Formula	Space group	Theory	Remark	Result
K2CO3	C2/c	ML-r2SCAN	-	average electron effective mass 0.62 m₀
MnSm2N2(1 1 0) surface	I4/mmm, #139	ML-r2SCAN	-	work function Φ 2.74 eV
non-crystalline P0.16Te0.14Se0.7	-	ML-r2SCAN	a learned potential made the glass	total dielectric constant (electronic + ionic) 13.7
zinc telluride (001) contacted by scandium dodecaboride	-	ML-r2SCAN with HSE06 band edges	this method failed a lab check	ΦBn 0.96 eV
K2AsP2	Fmmm, #69	an ML model of a calculation of effective masses (r2SCAN on HSE06's structure, without spin-orbit coupling)	-	average hole effective mass 0.69 m₀
molybdenum (110)/calcium tungstate (001) interface	-	ML-r2SCAN+rVV10	this method failed a lab check	interfacial cleavage energy 1.47 J/m²
MnCoMg30O32	P4/mmm, #123	ML-r2SCAN+U	without LO-TO splitting	ω_max(Γ) 639 cm-1
GaPtBa	P2_13, #198	ML-r2SCAN	without LO-TO splitting	ω_max(Γ) 207 cm-1
C2H4N6O2	P321, #150	an ML model of an optimally tuned hybrid with spin-orbit coupling	-	predicted electronic band gap 5.88 eV
non-crystalline As0.16Te0.28Se0.36S0.2	-	ML-r2SCAN+D3	a learned potential made the glass	ΔE_form 0.04 eV atom⁻¹
non-crystalline Si0.77Mg0.12K0.11O1.715	-	ML-r2SCAN+rVV10	a learned potential made the glass	Young's modulus 58 GPa
PtO7N2	I-4, #82	ML-r2SCAN+rVV10	-	E_form -0.24 eV atom⁻¹